Estimates for ideal, clean interfaces

compound; theory; remark; work of separation [J/m²]
P63/mmc TiSe(10-10) on P6/mmm AlB2(10-12); ML-r2SCAN+rVV10; -; 1.52
IrGe(001) grown on Pd4Se(100); ML-r2SCAN+rVV10; -; 3.43
CuGaSe2(101) grown on LuTaO4(010); ML-r2SCAN+rVV10; -; 0.36
CuAl2(110) grown on Ir(110); ML-r2SCAN+rVV10; -; 5.48
bcc W(110) grown on Al(111); ML-r2SCAN+rVV10; -; 4.34
Cu(100) grown on RuO2(100); ML-r2SCAN+rVV10; -; 1.99
Ta(110) grown on ε-GaSe(0001); ML-r2SCAN+rVV10; this method failed a lab check: work of separation; 1.76
CoAl(100) grown on YSe(100); ML-r2SCAN+rVV10; -; 2.89